{"formula": "Al2ZnGeAs4", "sg": "No. 111", "xc": "ML-DFT (r2SCAN)", "predicted band gap [eV]": 0.12}
{"formula": "Ga2AlB3", "sg": "P-3", "xc": "ML-DFT (r2SCAN)", "predicted band gap [eV]": 0.00}